Rough figures, taken from calculations and perturbed at random

Task: estimate the approximate DFT-HSE06 result for a titanium–indium defect pair (TiHf–InHf) in monoclinic hafnium oxide.
Answer: transition level above valence band (-1/-2) 4.27 eV

Task: estimate the approximate DFT-HSE06 result for an oxygen–oxygen defect pair (Oᵢ–Oᵢ) in 4H-silicon carbide.
Answer: binding energy (positive if they attract) (O_i(0) + O_i(0) → O_i–O_i(0)) 0.83 eV